{"formula": "tetragonal SnMg25Se27", "sg": "I4mm, tetragonal", "xc": "ML-r2SCAN+rVV10", "bulk modulus (K) [GPa]": 60}
{"formula": "tetragonal ordered Mg0.6Zn0.4", "sg": "I4/mmm, tetragonal", "xc": "ML-r²SCAN", "bulk modulus (K) [GPa]": 50}
{"formula": "tetragonal Pt3Ni3Ga8Y4La2", "sg": "P-4m2, tetragonal", "xc": "ML-r²SCAN", "bulk modulus (K) [GPa]": 100}
{"formula": "tetragonal ordered In0.5Al0.5Sn", "sg": "P4/mmm, tetragonal", "xc": "ML-r²SCAN", "bulk modulus (K) [GPa]": 53}
{"formula": "trigonal Zn2Ni2YMg", "sg": "P-3m1, trigonal", "xc": "ML-r²SCAN", "bulk modulus (K) [GPa]": 88}
{"formula": "tetragonal RuCaAs3", "sg": "I4mm, tetragonal", "xc": "ML-r²SCAN", "bulk modulus (K) [GPa]": 88}
{"formula": "CdInPSe", "sg": "R3m", "xc": "ML-r²SCAN", "bulk modulus (K) [GPa]": 60}
{"formula": "orthorhombic MnMg4Y5Gd", "sg": "Fmm2, orthorhombic", "xc": "ML-r²SCAN", "bulk modulus (K) [GPa]": 42}
{"formula": "tetragonal RhLaSr2Ba", "sg": "P4/mmm, tetragonal", "xc": "ML-r²SCAN", "bulk modulus (K) [GPa]": 25}
{"formula": "Zn8In6Ga4Sb3Ru12", "sg": "I-43m", "xc": "ML-r²SCAN", "bulk modulus (K) [GPa]": 142}
{"formula": "cubic GaSe2", "sg": "Pa-3, cubic", "xc": "ML-r²SCAN", "bulk modulus (K) [GPa]": 66}
{"formula": "rhombohedral BiSn7In8Sr8Ba8", "sg": "R3m, rhombohedral", "xc": "ML-r²SCAN", "bulk modulus (K) [GPa]": 28}
{"formula": "V2Cr2SnSe8", "sg": "Cmmm", "xc": "ML-r²SCAN", "bulk modulus (K) [GPa]": 55}
{"formula": "orthorhombic Hf3Se", "sg": "Cmcm, orthorhombic", "xc": "ML-r2SCAN+rVV10", "bulk modulus (K) [GPa]": 129}
{"formula": "Sr2Ga21SiB9Pt2", "sg": "P-62m", "xc": "ML-r²SCAN", "bulk modulus (K) [GPa]": 98}
{"formula": "tetragonal O6PdAg", "sg": "I4/mmm, tetragonal", "xc": "ML-r²SCAN", "bulk modulus (K) [GPa]": 70}